## iron indium telluride Fe2InTe4 [Fd-3m]
ML-r2SCAN results
predicted band gap Eg: 0.0 eV

## Cu2ZrSi [Cmcm]
ML-r2SCAN results
bulk modulus: 156 GPa

## strontium samarium selenide SrSm2Se4 [I-42d], migration of the Sm interstitial, ion charge: 1, path: the easiest
ML-r²SCAN+rVV10 on a learned potential's paths results
migration energy barrier: 1.1 eV

## amorphous zirconium hafnium tantalum titanium oxide (Hf/(Zr+Hf+Ta+Ti) = 0.24, Ta/(Zr+Hf+Ta+Ti) = 0.17, Ti/(Zr+Hf+Ta+Ti) = 0.12)
ML-r²SCAN+rVV10 results
remark: a learned potential made the glass
Young modulus: 131 GPa

## intermetallic Cs2Au2HgBi2 (1 0 -1) [C2/m], from the bulk band edges
ML-HSE06 results
ionisation energy: 3.9 eV

## a-Ge–As–Se (23 at.% Ge, 24 at.% As and 53 at.% Se)
ML-r²SCAN+rVV10 results
remark: a learned potential made the glass
ΔEf: -0.1 eV atom⁻¹

## ordered Hf0.5Ti0.5O2 [I41/a], H_i
ML-DD-RSH-CAM results
remark: further charges may be stable
(0/−) level relative to the valence band maximum: 5.1 eV

## amorphous SiO2/HfO2 stack with an oxide layer whose cations are 50% aluminum and 50% bismuth
ML-r2SCAN results
remark: a learned potential made the glass; this method failed a lab check; the HfO2 is largely crystalline
change in threshold voltage: -0.35 V